ML estimates for known or invented materials

ZnSe (001)–LuSi interface by ML-DFT-r2SCAN => interface energy -0.8 J m-2
Zn₄Sn₃Pd₉Pt₁₆ (No. 12) by ML-DFT-r2SCAN => ρ(300 K) 31 μΩ·cm
Ca2Pd3O8 (R-3m) by ML-DFT-r2SCAN => isotopically pure average lattice thermal conductivity at 300 K (r2SCAN, BTE) 27 W/(m K)
La₃MgIn₂ (No. 139) by ML-DFT-r2SCAN => intraband plasma frequency 2.5 eV
Be₂ZnS₃ (No. 9) by ML-r²SCAN+rVV10 => isotopically pure average lattice thermal conductivity at 300 K (r2SCAN, BTE) 24 W/(m K)
In₂GaN₃ (No. 36), Te replacing N (TeN) by ML-DFT-HSE06 (remark: further charges may be stable) => E(+/0) - E_VBM 1.4 eV
Sr₂Fe₂OS₂F₂ (No. 139) by ML-r²SCAN and HSE06 => static dielectric constant κ 15
InP (110)–NbSn₂ interface by ML-r²SCAN with HSE06 band edges (remark: this method failed a lab check) => ΦBn 0.4 eV